Estimates, from a fitted model

For each compound: ML-estimated electron effective mass [m0]; ML-estimated high-frequency dielectric constant; ML-estimated band-gap energy [electronvolts]
NaGa5S8 = 0.331 4.97 3.40
CaAlGaO<sub>4</sub> = 0.437 2.80 5.77
GaPSe<sub>4</sub> = 0.83 6.4 2.36
LaAgSe2 = 0.457 8.0 1.74
Mg3GaN3 (P63/mmc) = 0.223 4.51 2.84
Cd<sub>1.15</sub>In<sub>1.7</sub>Sn<sub>0.144</sub>Ti<sub>0.006</sub>O<sub>4</sub> = 0.221 4.09 3.17
Pb<sub>0.64</sub>Sn<sub>0.36</sub>Se = 0.052 27.0 0.08
SrLaBrO<sub>2</sub> = 0.76 3.74 4.94
AlSbTe<sub>3</sub> = 0.310 14.2 0.86
bromine monofluoride = 1.85 3.67 2.71
Cd<sub>1.0925</sub>Cu<sub>0.0575</sub>Y<sub>1.7</sub>Sn<sub>0.15</sub>O<sub>4</sub> = 0.62 3.74 3.65
AuBSi<sub>0.951</sub> = 0.307 13.2 0.95
Fe<sub>1.02</sub>Te<sub>0.76</sub>Se<sub>0.24</sub> (P4/nmm, tetragonal) = 1.56 12.0 0.56
GaAs0.4Sb0.6 (F-43m) = 0.0388 13.5 0.70
Bi<sub>5</sub>Se<sub>3</sub>Br<sub>9</sub> = 0.356 7.5 1.74
Li<sub>2</sub>SnTe<sub>3</sub> = 0.55 6.9 0.95